Estimated by a model fitted to DFT

surrogate r2SCAN+rVV10 gives an YAg(110)/cubic C(100) junction (remark: this method failed a lab check: work of separation) a work of separation of 3.05 J m⁻².

surrogate r2SCAN+rVV10 gives I-43m Pd16S7(110) on Fm-3m HoTe(100) a work of separation of 2.2 J m⁻².

surrogate r2SCAN+rVV10 gives a RuAl(110)/PrMg2(110) junction a work of separation of 3.3 J m⁻².

surrogate r2SCAN+rVV10 gives a Ta2Si(101)/NiSi(001) junction a work of separation of 3.8 J m⁻².

surrogate r2SCAN+rVV10 gives a NiSi2(111)/InBi(001) junction a work of separation of 0.7 J m⁻².

surrogate r2SCAN+rVV10 gives a Mg(0001)/CaZrO3(001) stack (remark: this method failed a lab check: a work of adhesion's change between two substrates) a work of separation of 0.95 J m⁻².

surrogate r2SCAN+rVV10 gives a CrB4(101)/TmTl(110) junction a work of separation of 2.81 J m⁻².

surrogate r2SCAN+rVV10 gives a Ca2SiO4(110)/tetragonal GeO2(101) junction a work of separation of 0.61 J m⁻².

surrogate r2SCAN+rVV10 gives a ScPt3(100)/CuInSe2(101) junction (remark: this method failed a lab check: work of separation) a work of separation of 2.02 J m⁻².

surrogate r2SCAN+rVV10 predicts that a TaNi3(001)/Hf3Ge2(111) junction has a work of separation of 4.09 J m⁻².

surrogate r2SCAN+rVV10 gives Pt(111) on VN(110) (rock salt structure) (remark: this method has passed no lab check, and failed one on pairs that react) a work of separation of 3.41 J m⁻².

surrogate r2SCAN+rVV10 predicts that I4/mmm Pt2Si(100) on P63/mcm Hf5Ge3(10-11) has a work of separation of 3.47 J m⁻².

surrogate r2SCAN+rVV10 gives a ZrSe3(001)/cubic CdSe(110) junction a work of separation of 0.23 J m⁻².

surrogate r2SCAN+rVV10 gives a TaO2(101)/Fe(110) junction a work of separation of 2.99 J m⁻².

surrogate r2SCAN+rVV10 gives P-43n Ag3PO4(110) on P4mm PbTiO3(210) a work of separation of 1.13 J m⁻².

surrogate r2SCAN+rVV10 predicts that a TaN(10-10) (P-6m2)/BeO(11-20) junction (remark: this method failed a lab check: work of separation) has a work of separation of 0.36 J m⁻².

surrogate r2SCAN+rVV10 gives Ca(001) on Sc-ended ScB2(0001) (aluminium diboride structure) (remark: this method has passed no lab check, and failed one on pairs that react) a work of separation of 1.5 J m⁻².

surrogate r2SCAN+rVV10 predicts that a PdCoO2(0001)/Bi2Te3(0001) junction (remark: this method failed a lab check: work of separation) has a work of separation of 2.18 J m⁻².

surrogate r2SCAN+rVV10 predicts that an Ag2F(10-10)/CoPt(100) junction has a work of separation of 2.17 J m⁻².

surrogate r2SCAN+rVV10 predicts that a NiSb(0001)/GaGeTe(0001) junction (remark: this method failed a lab check: work of separation) has a work of separation of 1.5 J m⁻².

surrogate r2SCAN+rVV10 predicts that Fd-3m LaPt2(111) on Fddd RuGa2(001) (remark: this method failed a lab check: work of separation) has a work of separation of 3.02 J m⁻².

surrogate r2SCAN+rVV10 gives Pm-3m ZrIr3(110) on F-43m GaP(100) (remark: this method failed a lab check: work of separation) a work of separation of 3.87 J m⁻².

surrogate r2SCAN+rVV10 gives a ZrN(100)/CaMg2Sb2(0001) junction (remark: this method failed a lab check: work of separation) a work of separation of 1 J m⁻².

surrogate r2SCAN+rVV10 predicts that a V3Sb(111)/W2C(101) junction has a work of separation of 5.41 J m⁻².

surrogate r2SCAN+rVV10 gives a Pt(001)/Ti-ended Ti2GaC(0001) stack (remark: this method has passed no lab check, and failed one on pairs that react) a work of separation of 6.73 J m⁻².

surrogate r2SCAN+rVV10 gives a Mo2N(101)/SrMg2Sb2(0001) junction (remark: this method failed a lab check: work of separation) a work of separation of 2.14 J m⁻².

surrogate r2SCAN+rVV10 predicts that a K2PtS2(001)/Bi4Ge3O12(110) junction has a work of separation of 0.92 J m⁻².

surrogate r2SCAN+rVV10 predicts that a NbRh3(100)/ZrGeTe4(010) junction (remark: this method failed a lab check: work of separation) has a work of separation of 2.54 J m⁻².

surrogate r2SCAN+rVV10 gives Fm-3m Au(110) on P4/nmm LaOBr(001) (remark: this method failed a lab check: work of separation) a work of separation of 0.45 J m⁻².

surrogate r2SCAN+rVV10 predicts that a Ta2Si(112)/Ti2AlN(0001) junction has a work of separation of 4.68 J m⁻².

surrogate r2SCAN+rVV10 predicts that a monoclinic MoO2(100)/Cr2AlC(0001) junction has a work of separation of 2.98 J m⁻².

surrogate r2SCAN+rVV10 gives a MoSi2(001)/NiAs(10-10) junction a work of separation of 1.94 J m⁻².